Learned estimates of DFT results for real and hypothetical materials.

HgTeW2SeS2 (#166) (temperature: 300) was studied in ML-r2SCAN+rVV10, where its Tr(κL)/3 of the isotopically pure material at 300 K (BTE, r2SCAN functional) equals 11.7 W m-1 K-1.
The (10-1) surface of Bi2Zr3O9 (P-1) was studied in ML-r2SCAN+rVV10, where its IP equals 5.62 eV.
amorphous Sb61Al31Y8 oxide was studied in an ML model of a learned potential, where its mass density (ρ) equals 4.25 g/cm^3.
amorphous 76WO3-19MgO-5ZrO2 (mol%) was studied in ML-r2SCAN (remark: a learned potential made the glass), where its static relative permittivity εr equals 10.2.
Within ML-r2SCAN with HSE06 band edges, Ga on Ge's site in Ge3Si13 (P1) (remark: further charges may be stable) is found to have an acceptor level (0/-) above Ev of 0.03 eV.
6H-SiC(000-1) contacted by Nb3Ge was studied in ML-r2SCAN with HSE06 band edges (remark: this method failed a lab check), where its Schottky barrier Φn equals 1.23 eV.
Within ML-r2SCAN+rVV10 with HSE06 band edges, β-Lu2Si2O7(110) deposited on trigonal AlPO4(10-10) is found to have a valence-band edge of the film above that of the substrate of 2.07 eV.
amorphous 31.6La2O3-52.9TiO2-15.4Ta2O5 (mol%) was studied in ML-HSE06 (remark: a learned potential made the glass), where its predicted band gap (tail states included) equals 4.62 eV.
MgSe1−xTex (x = 0.875)/Hg0.5Mg0.5S0.25Te0.75, (001) orientation, at the in-plane lattice constant of Hg0.25Mg0.75Te was studied in ML-HSE06 + SOC (remark: this method failed a lab check), where its conduction-band edge of the second layer above that of the first layer equals -1.27 eV.
InxGa1−xSb (x = 0.1875)/AlAs1−xSbx (x = 0.25), (110) orientation, at the in-plane lattice constant of InSb was studied in ML-HSE06 + SOC (remark: this method failed a lab check), where its valence-band edge of the first layer above that of the second layer equals 0.43 eV.
Nitrogen substituting for oxygen in MgZn4O5 (#156) (in the growth environment that most promotes this defect) was studied in ML-r2SCAN with HSE06 band edges (remark: further charges may be stable), where its defect formation energy with EF halfway between the VBM and CBM equals 2.31 eV.
Within ML-r2SCAN+rVV10 with HSE06 band edges, the BaO-terminated BaSnO3(001)/Cd(0001) interface is found to have a Schottky barrier Φn of -0.14 eV.